To the reader: each result here is what a machine-learned model estimates the named functional would give, not a calculation or measurement. Some random noise has been added.

Q: What is the ML-predicted hybrid DFT (HSE06) neutral-interstitial binding energy for the defect in diamond-cubic Ge (Fd-3m) made by adding an interstitial Hf atom to the NV complex? A: 5.25 eV.
Next is Ag on Ge's site next to Br on Si's site in zinc-blende SiGe (F-43m, an ordered alloy), where ML-predicted hybrid DFT (HSE06) puts the association energy for neutral defects (energy cost of separating the pair) at about 2.8 eV.
Here the interstitial-to-cluster binding energy for the complex formed when the B interstitial joins a vacant site bordered by three As in substitutional positions in diamond-cubic Ge (remark: all defects neutral) is given by ML-predicted hybrid DFT (HSE06) as 3.7 eV.
In the ML-predicted hybrid DFT (HSE06) description of a calcium-on-germanium substitution neighboring an oxygen-on-germanium substitution in zinc-blende SiGe (ordered arrangement of the alloy atoms), the binding energy for neutral pair from neutral constituents (energy cost of separating the pair) is about 2.8 eV.
Note that the ML-predicted hybrid DFT (HSE06) total binding energy (fully separated minus clustered, neutral charge states throughout) for a vacancy with one In and three Al on neighbouring lattice sites in silicon-I is about 5.55 eV.
Next is Au on Ge's site next to Sr on Si's site in zinc-blende SiGe (F-43m, an ordered alloy), where ML-predicted hybrid DFT (HSE06) puts the binding energy of the complex (neutral defects, > 0 is attractive) at 1.5 eV.
